Machine-learning estimates, not calculations

According to ML-estimated r2SCAN+rVV10, TaN(101̄0) (P6̄m2) grown on Fe(110) (Im3̄m) has a work of interfacial separation of 3.34 J/m^2. According to ML-estimated r2SCAN+rVV10, I-42d CuBS2(103) on Pnnm FeP2(001) has a work of interfacial separation of 1.32 J/m^2.